compound  symmetry  method  E_coh per atom [eV atom⁻¹]
InCuPt₃  C2/c, #15  ML-DFT-r2SCAN  4.98
InRhFeHf  P-1, #2  ML-DFT-r2SCAN  5.14
GaZnSc  C2/m, #12  ML-DFT-r2SCAN  3.32
Pd2ScPt  P4/mmm  ML-DFT-r2SCAN  5.47
WInYO₆  P4₂nm, #102  ML-DFT-r2SCAN  6.15
GaScTe₂Se  Cmc2₁, #36  ML-r2SCAN+rVV10  4.01
HfRh2Pb  Fm-3m  ML-DFT-r2SCAN  5.57
Sc4TaFe  P4/mmm  ML-DFT-r2SCAN  4.70
Sn₂Ag₂Ca₂Sr  R-3m, #166  ML-DFT-r2SCAN  3.17
Sc₄SiB₃P₂Rh₁₀  P-6m2, #187  ML-DFT-r2SCAN  6.03
Sc₅SiN₅  P4/mmm, #123  ML-DFT-r2SCAN  6.33
ZnSi12Ni  R-3  ML-DFT-r2SCAN  4.32
VTa₅O₆  P-6m2, #187  ML-DFT-r2SCAN  7.32
LaSrGe₄  F-43m, #216  ML-DFT-r2SCAN  4.04
CsZn2Hf4N3  P-3  ML-r2SCAN+rVV10  5.66
Zn₄Au₂Mg  R-3m, #166  ML-DFT-r2SCAN  2.34
PdNi₂Cu₉Ga₃  C2/m, #12  ML-DFT-r2SCAN  3.93
Pt₃Rh₅  Im-3m, #229  ML-DFT-r2SCAN  5.56
ZnCoCuNb  I-4m2  ML-DFT-r2SCAN  4.15
SnNiCoYCe  F-43m, #216  ML-DFT-r2SCAN  4.58
Sn₃Tl₂Ge₃I₃F₁₁  C2, #5  ML-r2SCAN+rVV10  3.84
Zn₃AuPa₂  P6₃/mmc, #194  ML-DFT-r2SCAN  3.72
Co₅MnSe₈  F-43m, #216  ML-DFT-r2SCAN  3.77
PbGe9O20  P2/c  ML-r2SCAN+rVV10  5.00
Cu₄Au₂Ca  P4₂/mnm, #136  ML-r2SCAN+rVV10  4.03
Bi₂InNi₈  Immm, #71  ML-DFT-r2SCAN  3.94
AlRhSc₄  F-43m, #216  ML-DFT-r2SCAN  4.76
V₈Sn₃GeRh₄  Fd-3m, #227  ML-DFT-r2SCAN  4.89
AlNbP₂O₈  C2/m, #12  ML-DFT-r2SCAN  5.96
Pb₂Sc₃YO₁₀  P-1, #2  ML-r2SCAN+rVV10  6.07
Rh₃ScK₄O₈  R-3m, #166  ML-DFT-r2SCAN  4.61
SnCd₇Mg₈Rb₁₆Cl₄₈  P2₁/c, #14  ML-r2SCAN+rVV10  3.31